ML-r2SCAN meta-GGA predicts that the (01-11) surface of ScLiSeS [No. 156] has an E_vac − E_VBM of 5.66 eV. ML-r2SCAN+rVV10 gives the (0001) surface of Ba2La12Mo3As9P3 [P-3m1] a specific surface energy of 0.76 J m⁻². ML-HSE06+SOC gives the InAs–Zn0.6875Cd0.3125S0.3125Se0.6875 heterointerface, (001) orientation, at the in-plane lattice constant of InP (remark: this method failed a lab check) a conduction band offset ΔEc (positive if lower in InAs) of 0.59 eV. ML-r2SCAN+rVV10 with HSE06 band edges predicts that a LaCrO3(100)/SnF3(110) junction, fit 2 has a valence band offset ΔEv (positive if lower in SnF3) of 0.76 eV. ML-r2SCAN meta-GGA gives Tc5Nb6Ti4B10 [No. 218] a shear modulus μ of 161 GPa. ML-r2SCAN meta-GGA predicts that the (010) surface of MgGa2Cu4GePd2 [P21/m] has an E_vac − EF of 4.52 eV. ML-r2SCAN meta-GGA gives Cd3Na12RbO3F15 [No. 8] an estimated energy gap of 1.69 eV. ML-HSE06+SOC predicts that the Hg0.4375Cd0.5625S0.8125Te0.1875–Al0.0625In0.9375As0.75Sb0.25 heterointerface, (001) orientation, at the in-plane lattice constant of InP (remark: this method failed a lab check) has a valence band offset ΔEv (positive if lower in Al0.0625In0.9375As0.75Sb0.25) of -0.91 eV. ML-r2SCAN meta-GGA gives gold containing dissolved boron at 800 kelvin a free energy of solute segregation to grain boundaries of -0.22 eV. ML-r2SCAN meta-GGA gives a CrSi contact on AlN(0001) an interface energy E_int of 2.58 J m⁻². ML-r2SCAN meta-GGA predicts that Ni66B23Si7Y4 metallic glass (remark: a learned potential made the glass) has a density of 7.66 g/cm^3. an ML model of the study of adsorption in HSE06+D4 (starting from r2SCAN's structures) predicts that the (10-1) surface of CsPrCuO3 [C2/m] has a HSE06-D4 adsorption energy of CO of -1.11 eV. ML-r2SCAN meta-GGA gives Sc6ZnGa2Si15Ni3 [No. 71] an E_form of -0.50 eV per atom. ML-r2SCAN meta-GGA gives a ZrSi contact on AlGaN2(000-1) an interface energy E_int of 0.64 J m⁻². ML-r2SCAN+rVV10 gives GaHgCsTe3 [No. 15] (remark: without LO-TO splitting) a highest optical phonon frequency at Γ of 222 cm^-1. ML-r2SCAN meta-GGA gives Zr solute in hcp Co at 900 K a free energy of solute segregation to grain boundaries of -0.87 eV. ML-r2SCAN+rVV10 with HSE06 band edges predicts that a LiF(100)/V2O5(001) junction has a valence band offset ΔEv (positive if lower in V2O5) of 0.27 eV. ML-r2SCAN meta-GGA gives a neutral Si vacancy in Y2Be2SiO7 [P-421m] (Si-rich) a formation enthalpy of 13.34 eV. ML-r2SCAN+rVV10 with HSE06 band edges predicts that a hexagonal MoS2(0001)/BiF3(101) junction has a valence band offset ΔEv (positive if lower in BiF3) of 3.25 eV. ML-r2SCAN meta-GGA predicts that the (30-31) surface of C14 Laves phase Re2Dy has a specific surface energy of 2.45 J m⁻². ML-DD-RSH-CAM predicts that a Pt substitutional on O in LiCl·H2O [No. 63] (remark: further charges may be stable) has a (0/-) charge transition level above the VBM of 6.26 eV. ML-r2SCAN meta-GGA gives Sr3LuSb2As [P-1] an estimated energy gap of 1.12 eV. ML-r2SCAN meta-GGA predicts that CaAl4O7 [Pnma] has an average electron effective mass of 0.46 mₑ. ML-r2SCAN meta-GGA gives GeGaSbO5 [C2/c] a hole effective mass of 1.67 mₑ.